# Surrogate-model predictions for materials that may not exist (not first-principles results)

| compound | symmetry | system | theory | remark | result |
|---|---|---|---|---|---|
| orthorhombic KGaO$_2$ | Ima2 | - | ML-r2SCANh | - | electronic permittivity 2.77 |
| rhombohedral Li$_4$BaSe$_3$ | R$\bar{3}$m | - | ML-r2SCAN+rVV10 | without LO-TO splitting | highest zone-center phonon 387 cm-1 |
| tetragonal CrRu$_2$Rh$_9$ | P4/mmm | - | ML-DFT-r2SCAN | - | formation energy -0.03 eV/atom |
| cubic N$_7$Sn | Fm$\bar{3}$m | - | ML-DFT-r2SCAN | - | predicted band gap 0.00 eV |
| AgCu5Ga7 | Imm2 | - | ML-DFT-r2SCAN | - | predicted band gap 0.00 eV |
| tetragonal K$_2$SrP$_4$O$_{12}$ | I$\bar{4}$ | substitutional barium impurity at the potassium site, in the growth regime where the defect forms most readily | ML-r2SCAN with HSE06 band edges | further charges may be stable | formation energy with Fermi level in mid gap 0.20 eV |
| Hf$_{0.62}$Lu$_{0.32}$Zr$_{0.06}$O$_{1.84}$ glass | - | - | ML-r2SCAN+rVV10 | a learned potential made the glass | Young's modulus 139 GPa |
| Ca3ZrAl2Sn2B4O18 | P-1 | temperature: 300 | ML-DFT-r2SCAN | - | mean lattice thermal conductivity with one isotope of each element at 300 K by the Boltzmann equation in r2SCAN 4.4 W/(m K) |
| Pm-3m HfRu(110) on Fd-3m ZnRh2O4(100) | - | - | ML-r2SCAN+rVV10 with HSE06 band edges | this method failed a lab check | electron barrier 1.46 eV |
| Zr$_2$Rh/AlGaSb$_2$(001) contact | - | - | ML-DFT-r2SCAN | - | interface energy 0.01 J/m² |
| antiperovskite Li$_3$HTe | - | - | ML-DFT-r2SCAN | - | hole mass 0.60 m_e |
| trigonal PaO$_2$F | P3m1 | fluorine-site vacancy | ML-r2SCAN with HSE06 band edges | further charges may be stable | transition level above valence band (+1/0) 3.63 eV |
| Ba6Ge2N | P21/c | (10-2) surface | ML-DFT-r2SCAN | - | ionization potential 1.98 eV |
| monoclinic TbI$_2$Br | C2/m | - | ML-DFT-HSE06 | 4f levels left out | predicted band gap 3.71 eV |
| amorphous ZrO$_2$ covered by Bi$_3$Pt | - | - | ML-DFT-r2SCAN | a learned potential made the glass; this method failed a lab check | effective work function 4.32 eV |
| Ru$_2$B$_3$/β-Ga$_2$O$_3$(100) contact | - | - | ML-r2SCAN with HSE06 band edges | this method failed a lab check | electron barrier 0.38 eV |
| Ir2S3 | Pbcn | V on Ir's site | ML-r2SCAN with HSE06 band edges | further charges may be stable | transition level above valence band (+1/0) 0.26 eV |
| orthorhombic Ba$_2$YGaTe$_5$ | Cmc2$_1$ | substitutional fluorine impurity at the tellurium site, in the growth regime where the defect forms most readily | ML-r2SCAN+rVV10 with HSE06 band edges | further charges may be stable | formation energy with Fermi level in mid gap 1.03 eV |
| monoclinic NdGa$_3$S$_6$ | P2$_1$/m | - | ML-DFT-r2SCAN | - | static dielectric constant 18.7 |
| tetragonal Cu$_4$CdZnGe$_2$S$_8$ | P$\bar{4}$2m | - | ML-r2SCAN and r2SCAN+rVV10 | - | static dielectric constant 10.7 |
| silicon lanthanum aluminum oxynitride glass (La/(Si+La+Al) = 0.12, Al/(Si+La+Al) = 0.06, N/(N+O) = 0.5) | - | - | ML-r2SCAN+rVV10 | a learned potential made the glass | density 3.36 g/cm³ |
| cubic K$_6$Mg$_2$(CO$_3$)$_4$(SO$_4$) | Fd$\bar{3}$ | 300 K | ML-DFT-r2SCAN | - | isotopically pure lattice thermal conductivity 0.96 W/(m K) |
| Bi$_2$Te$_3$(0001)/PbS(110) | - | - | ML-r2SCAN+rVV10 with HSE06 band edges | - | valence offset (film less substrate) -0.75 eV |
| KCoF4 | P2/c | temperature: 300 | ML-DFT-r2SCAN | - | mean lattice thermal conductivity with one isotope of each element at 300 K by the Boltzmann equation in r2SCAN 1.40 W/(m K) |
| Nb$_{0.51}$Ta$_{0.27}$Zn$_{0.22}$O$_{2.17}$ glass | - | - | ML-r2SCAN+rVV10 | a learned potential made the glass | density 5.51 g/cm³ |
| NbIr/InGaAs$_2$(001) contact | - | - | ML-DFT-r2SCAN | - | interface energy 0.96 J/m² |
| orthorhombic LiAl$_5$O$_2$N$_4$ | Pmc2$_1$ | nitrogen-site vacancy | ML-DFT-HSE06 | further charges may be stable | transition level above valence band (0/-1) 4.84 eV |
| Tl2ZnBr4 | Cmc21 | - | ML-DFT-HSE06 | - | predicted band gap 3.97 eV |
| In0.625Al0.375P/In0.5625Al0.4375As on In0.9375Ga0.0625P(001) | - | - | ML-HSE06 + spin-orbit coupling | this method failed a lab check | electron barrier from the first layer into the second -0.35 eV |
| BaAl4O7 | C2/c | neutral O vacancy, O-rich | ML-DFT-HSE06 | - | formation energy 6.26 eV |
| PdH/InAlAs$_2$(110) contact | - | - | ML-r2SCAN with HSE06 band edges | this method failed a lab check | electron barrier 0.58 eV |
| CaMnSn | I4mm | - | ML-DFT-r2SCAN | - | plasma frequency 1.32 eV |